Surrogate-model predictions for materials that may not exist (not simulated directly).

Crystal  Symmetry  Theory  Resistivity at 300 K [μΩ cm]
Hf<sub>5</sub>CuSn<sub>3</sub>  P6<sub>3</sub>/mcm  ML-PBEsol+SOC  71